Throughout this document, values are a machine-learned model's estimates of what the named functional would produce, not calculations or measurements. Some random noise has been added.

For the binding energy (positive if they attract) (between neutral defects) of the S-Mg pair (S_i–Mg_Si) in zinc-blende Si0.5Ge0.5 (chemically ordered alloy), surrogate HSE06 yields about 1.32 eV.
Surrogate HSE06 puts the interstitial trapping energy for the defect in α-Ge made by adding the H interstitial to the Sb3V complex (remark: all defects neutral) at 1.8 eV.
At the surrogate HSE06 level, the binding energy (positive if they attract) (between neutral defects) for the (Feᵢ + Mnᵢ) complex in ordered Hf₀.₅Zr₀.₅O₂ (Pc, compositionally ordered alloy) is 0.3 eV.
The table lists the surrogate HSE06 binding energy E_b (neutral defects, positive = bound) for a complex of oxygen at an interstitial site and scandium replacing germanium (O(i)–Sc(Ge)) in zinc-blende SiGe (alloy in an ordered configuration) as 2.0 eV.
In the case of the ErAs (rock salt)/Si(100) interface with a single B atom replacing Si (remark: an idealized interface), the segregation energy per atom (most stable interface position minus a position inside the semiconductor) from surrogate r2SCAN is -0.55 eV.
Property: bulk-to-interface transfer energy (dopant energy at the best interface site minus that in the semiconductor); system: the O_i defect at the Si3Ge(001) face beneath a layer of amorphous Al2O3 (remark: an idealized interface; a learned potential made the glass); surrogate r2SCAN value: -1.9 eV.
Result for Be on a host lattice site at the interface that Si(100) forms with Y (remark: an idealized interface), surrogate r2SCAN level, energy of segregation (dopant at the optimal interface site minus dopant in the semiconductor): -1.7 eV.
Based on surrogate HSE06, the association energy (energy cost of separating the pair) for neutral pair from neutral constituents for the Sr-Hf pair (Sr(Si)–Hf(i)) in ZrSiO4 (I4_1/amd) is estimated at 9.69 eV.
The surrogate r2SCAN result for the segregation energy per atom (most stable interface position minus a position inside the semiconductor) of an interface between Ni2In3 and Si(100) containing a substitutional Be atom (remark: an idealized interface) is -1.8 eV.
When AgMg(110)/TiSi-terminated Mn5Si3-type Ti5Si3(10-11) with P at 0.62 monolayer coverage between film and substrate (remark: this method has passed no lab check, and failed one on pairs that react) is treated with surrogate r2SCAN+rVV10, the relaxed film-substrate work of separation is 1.5 J m-2.
Question: For an extra Li atom between lattice sites at the plane of contact between Sr5Ge3 and Si(110) (remark: an idealized interface), what is the energy of segregation (dopant at the optimal interface site minus dopant in the semiconductor) in surrogate r2SCAN? Answer: about -0.6 eV.
The binding energy (positive if they attract) (between neutral defects) for Bi on Si's site next to Na on Si's site in diamond cubic Si (Fd-3m), according to surrogate HSE06, is 2.16 eV.
For In(101) on B-terminated CuAl2-type Mo2B(001) with P impurities at 1.4e15 cm⁻² between them (remark: this method has passed no lab check, and failed one on pairs that react), we find the surrogate r2SCAN+rVV10 work of adhesion (energy per area to part the interface into relaxed surfaces, leaving the impurity where the energy is lower) to be 0.6 J m-2.
